Estimates for ideal, clean interfaces

At the ML-estimated r²SCAN+rVV10 level, orthorhombic Sr₂Si(001) grown on cubic SrS(100) shows a separation work of 0.61 J/m2.